Estimates, from a fitted model

# ML-estimated atomic volume [Å³ per atom]; ML-estimated incompressibility [GPa]; ML-estimated formation enthalpy [eV/atom]
KSm2Ag3Se5 [Cmcm]: 25, 46, -1.26
CeSi4W: 17.1, 130, -0.48
MnLi₂Cl₄: 20, 31, -1.89
Sb₂S₂.₂₅N₀.₇₅: 23, 24, -0.21
In₂CaSi: 24, 50, -0.36
LaH₅PS₂C₅O₁₀: 12.9, 24, -1.29
CuGaMnCl₇: 25, 15, -1.25
AlCoLa3Se7: 25, 53, -1.71
Nb₃LiSr₂O₁₀: 13.1, 110, -3.04
MnSrP₂: 21, 63, -0.88
Ba3Ta2Cd0.97Ni0.03O9: 14.4, 140, -3.10
K2Na5AsO6 [P21/c]: 15.1, 44, -1.78
orthorhombic Yb₂Sm [Cmcm]: 39, 19, -0.05
BiCa₂O₂: 20, 56, -2.43
Rb3PCO8: 16.7, 28, -1.80
W₇Ce₂I₂O₁₇: 14.7, 100, -2.32
YbP2 [Imma]: 19.1, 80, -1.06
triclinic SrHPO₄ [P1̄]: 12.1, 63, -2.70
Ti₀.₈Sn₀.₂O₂: 10.7, 210, -2.98
rhombohedral Cu₂Ta₂BaO₈ [R3̄]: 12.5, 110, -2.50
Te₂H₄C₆SeNCl₅: 18.3, 11, -0.05
K6Dy21O34Cl: 15.3, 120, -3.57
Co₀.₂Si₂Ni₀.₈: 13.1, 160, -0.32
MgTe2W: 25, 45, -0.45